monoclinic ordered HfGe0.25Si0.75 [P21/m], germanium–silicon anti-site defect pair, charge: 0 by ML-r2SCAN meta-GGA -> energy to exchange two nearby atoms 0.05 eV
orthorhombic YMn2B2 [Fddd] by ML-r2SCAN meta-GGA -> bulk modulus 122 GPa
orthorhombic Y2ZrNi2(101) [Immm] by ML-r2SCAN meta-GGA -> work function 3.13 eV
In0.1875Al0.625Ga0.1875As/Zn0.1875Mg0.8125S on Si0.25Ge0.75(001) by ML-HSE06 with spin–orbit coupling (remark: this method failed a lab check) -> hole barrier from the first layer into the second 2.22 eV